- monoclinic Rb₂PaF₇(001)/cubic rubidium bromide (100) interface, lattice match 2: ML-r2SCAN+rVV10 interface dipole 0.15 eV